Y(OH)2F [P21/m] | ML-r2SCAN | Poisson ratio 0.286